crystal & symmetry & functional & mean interband ε″ (800–2500 nm) \\
\hline
Y-Ir-Au-Ca compound Y2Ir3AuCa4 & P-4m2 & ML-DFT-r2SCAN & 31.1 \\
ordered Sr0.2Ca0.8Au & P4/mmm & ML-DFT-r2SCAN & 5.8 \\
Ca2Sc2Ni2Ag3Ge & P31m & ML-DFT-r2SCAN & 36.1 \\
praseodymium uranium nitride (Pr2UN3) & C2/m & ML-r2SCAN+rVV10 & 18.2 \\